Estimated by a model fitted to DFT

We ran surrogate r²SCAN+rVV10 on P63/mmc Sr(10-11) on Pnma NiSi(011) and found that its work of separation is 2.32 J/m².
When F-43m InP(110) on Fd-3m Ca2Ta2O7(110) is calculated with surrogate r²SCAN+rVV10, the work of separation is 0.44 J/m².
We ran surrogate r²SCAN+rVV10 on P63/mmc Ti2AlN(0001) on Fm-3m Yb(111) and found that its work of separation is 2.65 J/m².
When Pa-3 PdAs2(110) on Fm-3m HoAs(100) is calculated with surrogate r²SCAN+rVV10, the work of separation is 1.23 J/m².
When In(101) on cubic C(111) is calculated with surrogate r²SCAN+rVV10 (remark: this method failed a lab check: work of separation), the work of separation is 2.74 J/m².
When MnSb(10-10) on V3S(110) is calculated with surrogate r²SCAN+rVV10, the work of separation is 2.09 J/m².
When P63/mmc Ti3Al(0001) on R-3m Bi2Te3(0001) is calculated with surrogate r²SCAN+rVV10 (remark: this method failed a lab check: work of separation), the work of separation is 2.01 J/m².
When tetragonal PbTiO3(100) on InGaAs2(100) [zincblende (110)] is calculated with surrogate r²SCAN+rVV10, the work of separation is 0.73 J/m².
When Cu6Sn5(110) on Cu2ZnSnSe4(100) is calculated with surrogate r²SCAN+rVV10 (remark: this method failed a lab check: work of separation), the work of separation is 1.33 J/m².
When Mo2N(101) on Ag(111) is calculated with surrogate r²SCAN+rVV10, the work of separation is 2.86 J/m².
We ran surrogate r²SCAN+rVV10 on Fm-3m NdTe(100) on Pnnm OsAs2(101) (remark: this method failed a lab check: work of separation) and found that its work of separation is 1.83 J/m².
When YNiSb(110) on CdTe(110) is calculated with surrogate r²SCAN+rVV10, the work of separation is 1.56 J/m².
We ran surrogate r²SCAN+rVV10 on LiNbO2(0001) on CaPdF6(11-20) and found that its work of separation is 2.75 J/m².
When P-3m1 TiTe2(0001) on I-42d CuGaSe2(110) is calculated with surrogate r²SCAN+rVV10 (remark: this method failed a lab check: work of separation), the work of separation is 0.21 J/m².
We ran surrogate r²SCAN+rVV10 on bcc W(110) on BaSe(100) (remark: this method failed a lab check: work of separation) and found that its work of separation is 1.14 J/m².
When Ni(100) on HgF2(110) is calculated with surrogate r²SCAN+rVV10 (remark: this method failed a lab check: work of separation), the work of separation is 2.49 J/m².
We ran surrogate r²SCAN+rVV10 on TiAlN2(110) [rock salt (100)] on KAuO2(010) (remark: this method failed a lab check: work of separation) and found that its work of separation is 0.24 J/m².
We ran surrogate r²SCAN+rVV10 on C2/c Y2SiO5(20-1) on P-3m1 ZrS2(0001) and found that its work of separation is 0.69 J/m².
We ran surrogate r²SCAN+rVV10 on In2S3(001) on Gd3NbO7(010) and found that its work of separation is 0.85 J/m².
When cubic ZrO2(111) on SrBiO3(011) is calculated with surrogate r²SCAN+rVV10, the work of separation is 0.85 J/m².
When I41md NbAs(101) on P-3m1 Ta2C(10-10) is calculated with surrogate r²SCAN+rVV10, the work of separation is 4.48 J/m².
When CuGaSe2(103) on MgMoN2(0001) is calculated with surrogate r²SCAN+rVV10, the work of separation is 1.73 J/m².
When Sb2Te(0001) on VRh3(110) is calculated with surrogate r²SCAN+rVV10, the work of separation is 2.55 J/m².
When Rh(111) in contact with VN(110) (rock salt structure) is calculated with surrogate r²SCAN+rVV10 (remark: this method has passed no lab check, and failed one on pairs that react), the work of separation is 4.14 J/m².
When Mo3B2(100) on V2GaC(10-10) is calculated with surrogate r²SCAN+rVV10, the work of separation is 3.27 J/m².
When I4/mmm In(101) on P63/mmc Mg(10-10) is calculated with surrogate r²SCAN+rVV10, the work of separation is 1.27 J/m².
When F-43m ZnSe(100) on P4/nmm SrTiN2(001) is calculated with surrogate r²SCAN+rVV10, the work of separation is 1.24 J/m².
When Fm-3m Co2MnGa(100) on R-3c LaCuO3(01-12) is calculated with surrogate r²SCAN+rVV10, the work of separation is 5.26 J/m².
When Pb(100) on ZnGeP2(100) is calculated with surrogate r²SCAN+rVV10 (remark: this method failed a lab check: work of separation), the work of separation is 0.77 J/m².
We ran surrogate r²SCAN+rVV10 on cubic GeTe(100) on In4Sn3O12(001) and found that its work of separation is 0.98 J/m².
We ran surrogate r²SCAN+rVV10 on Cu(001) in contact with SrF2(110) (fluorite structure) (remark: this method failed a lab check: a work of adhesion's change between two substrates) and found that its work of separation is 0.44 J/m².
When InGaO3(0001) on PbS(110) is calculated with surrogate r²SCAN+rVV10, the work of separation is 0.62 J/m².